Estimated by a model fitted to DFT

## monoclinic HfO2, Se on O's site next to interstitial Hf
surrogate HSE06 results
association energy for Se_O(0) + Hf_i(0) → Se_O–Hf_i(0): 0.75 eV